Estimated by a model fitted to DFT

TiRu(110)/NbSb2(20-1) interface | ML-predicted r²SCAN+rVV10 | work of separation 3.05 J/m2
Hf(0001)/KMgH3(110) interface | ML-predicted r²SCAN+rVV10 (remark: this method failed a lab check: work of separation) | work of separation 1.98 J/m2
Na(111)/TbMg(110) interface | ML-predicted r²SCAN+rVV10 | work of separation 0.67 J/m2
CrB(111)/LaZn5(10-10) interface | ML-predicted r²SCAN+rVV10 | work of separation 2.81 J/m2
PtSn(10-11)/Sn(110) interface | ML-predicted r²SCAN+rVV10 | work of separation 2.23 J/m2
film of Sn(100) on fluorite-structured ThO2(110) | ML-predicted r²SCAN+rVV10 (remark: this method failed a lab check: a work of adhesion's change between two substrates) | work of separation 0.62 J/m2
PdAs2(100)/ThRh3(110) interface | ML-predicted r²SCAN+rVV10 | work of separation 3.31 J/m2
TiRe(110)/TiSi2(111) [Fddd] interface | ML-predicted r²SCAN+rVV10 | work of separation 4.11 J/m2
HfO2(010) [Pbca]/KLaO2(10-14) interface | ML-predicted r²SCAN+rVV10 | work of separation 1.85 J/m2
ScGe(001)/Bi3Se4(0001) interface | ML-predicted r²SCAN+rVV10 | work of separation 1.23 J/m2
I4/mmm In(101) on Fm-3m Ag(100) | ML-predicted r²SCAN+rVV10 | work of separation 1.69 J/m2
Cmcm ScGe(111) on P4/mmm NbRu(110) | ML-predicted r²SCAN+rVV10 | work of separation 3.64 J/m2
film of V(110) on Ti-terminated aluminium diboride-structured TiB2(0001) | ML-predicted r²SCAN+rVV10 (remark: this method has passed no lab check, and failed one on pairs that react) | work of separation 4.86 J/m2
SrAg5(11-21)/Nb5Ge3(110) interface | ML-predicted r²SCAN+rVV10 | work of separation 2.38 J/m2
ZrSi2(001)/Ir2Si(010) interface | ML-predicted r²SCAN+rVV10 | work of separation 3.99 J/m2
Th(100)/Mo2C(101) interface | ML-predicted r²SCAN+rVV10 | work of separation 3.76 J/m2
Pnnm PtO2(100) on P63/mmc GaS(0001) | ML-predicted r²SCAN+rVV10 | work of separation 0.37 J/m2
HfB12(111)/Mg4Nb2O9(0001) interface | ML-predicted r²SCAN+rVV10 (remark: this method failed a lab check: work of separation) | work of separation 1.08 J/m2
TaC(100)/Cu15Si4(100) interface | ML-predicted r²SCAN+rVV10 | work of separation 2.36 J/m2
V3Si(111)/Na(111) interface | ML-predicted r²SCAN+rVV10 | work of separation 1.25 J/m2
V(110)/HfSi(001) interface | ML-predicted r²SCAN+rVV10 | work of separation 3.66 J/m2
TbMg(100)/SrS(100) interface | ML-predicted r²SCAN+rVV10 (remark: this method failed a lab check: work of separation) | work of separation 0.99 J/m2
Ta2C(0001)/MnSb(10-10) interface | ML-predicted r²SCAN+rVV10 | work of separation 3.03 J/m2
Ag2F(10-10)/PdF4(010) interface | ML-predicted r²SCAN+rVV10 (remark: this method failed a lab check: work of separation) | work of separation 1.98 J/m2